# Values estimated by a neural network for possibly hypothetical materials (not first-principles results)

formula	symmetry	case	functional	result
monoclinic Ra₂ZrCu₃O₄F₆	No. 4	at 300 K	ML-DFT (r2SCAN)	median group velocity of heat-carrying phonons 1.93 km/s
tetragonal Ca₃C₂N₄	No. 112	-	ML-hybrid DFT (HSE06)	reflectance in the transparent region below the gap 0.104